Surrogate-model predictions

Q: What does ML-estimated r2SCAN+rVV10 give for Pnnm FeAs2 (001) covered by Cmcm Ta3N5 (001)?
A: The work of separation per unit area is 1.82 J m⁻².

Q: What does ML-estimated r2SCAN+rVV10 give for Fddd Sc2S3 (001) covered by Fd-3m YRh2 (110) (remark: this method failed a lab check: work of separation)?
A: The work of separation per unit area is 1.94 J m⁻².

Q: What does ML-estimated r2SCAN+rVV10 give for P2/c InNbO4 (010) covered by Cmmm Nb5B6 (010) (remark: this method failed a lab check: work of separation)?
A: The work of separation per unit area is 3.15 J m⁻².

Task: estimate the ML-estimated r2SCAN+rVV10 result for R-3m KDyS2 (10-14) covered by Pm-3m Mg3NF3 (100).
Answer: work of separation per unit area 1.06 J m⁻²

Q: What does ML-estimated r2SCAN+rVV10 give for Fd-3m ZrMo2 (100) covered by Pm-3m MgAu (110)?
A: The work of separation per unit area is 3.09 J m⁻².

Q: What does ML-estimated r2SCAN+rVV10 give for Pm-3m LuPd (111) covered by P2_1/c MoO2 (100)?
A: The work of separation per unit area is 2.39 J m⁻².

Task: estimate the ML-estimated r2SCAN+rVV10 result for I4/mcm Zr2Ni (110) covered by Pm-3m VIr3 (111).
Answer: work of separation per unit area 5.16 J m⁻²

Task: estimate the ML-estimated r2SCAN+rVV10 result for P6_3/mmc Nd (0001) covered by P6_3/mmc AuSn (10-10).
Answer: work of separation per unit area 2.41 J m⁻²

Task: estimate the ML-estimated r2SCAN+rVV10 result for Au(001) on TiAl-ended Ti3AlN(111) (antiperovskite structure) (remark: this method has passed no lab check, and failed one on pairs that react).
Answer: interface separation energy 3.83 J m⁻²

Task: estimate the ML-estimated r2SCAN+rVV10 result for Fm-3m Rb2Te (110) covered by R-3c IrF3 (10-14).
Answer: work of separation per unit area 1.84 J m⁻²

Q: What does ML-estimated r2SCAN+rVV10 give for Fm-3m Pb(100) on Cmcm NiB(010)?
A: The work of separation per unit area is 1.72 J m⁻².

Task: estimate the ML-estimated r2SCAN+rVV10 result for K(110) on MgAl2O4(001) (spinel structure) (remark: this method failed a lab check: a work of adhesion's change between two substrates).
Answer: interface separation energy 0.34 J m⁻²